Output of a DFT surrogate for materials that may not exist (not calculations)

Task: estimate the ML-r2SCAN result for SrO2F in Cc (at 300 K).
Answer: C$_V$ per unit volume 2.29 MJ/(m³ K)